Surrogate-model predictions

1. strontium(001) on a rhombohedral trifluoride-structured aluminum fluoride (11−20) substrate: estimated r2SCAN+rVV10 (remark: this method failed a lab check: a work of adhesion's change between two substrates) separation work 0.62 J m-2
2. P213 PdGa(111) on Im-3m Nb(110): estimated r2SCAN+rVV10 ideal work of separation (W_sep) 3.63 J m-2
3. 1T-PtTe2(0001)/rhombohedral boron(01-12): estimated r2SCAN+rVV10 (remark: this method failed a lab check: work of separation) ideal work of separation (W_sep) 1.98 J m-2
4. orthorhombic zinc silicon nitride (100)/orthorhombic barium bromide (101): estimated r2SCAN+rVV10 ideal work of separation (W_sep) 0.77 J m-2
5. hexagonal samarium(0001)/cubic Cu3Au(100): estimated r2SCAN+rVV10 ideal work of separation (W_sep) 2.99 J m-2
6. γ′-Cu3Al(100)/rhombohedral NaInSe2(01-12): estimated r2SCAN+rVV10 (remark: this method failed a lab check: work of separation) ideal work of separation (W_sep) 0.84 J m-2
7. hexagonal rhenium(0001)/orthorhombic titanium digermanide (111): estimated r2SCAN+rVV10 ideal work of separation (W_sep) 3.68 J m-2
8. hexagonal ZrNi3(0001)/cubic aluminum phosphide (111)B: estimated r2SCAN+rVV10 (remark: this method failed a lab check: work of separation) ideal work of separation (W_sep) 2.61 J m-2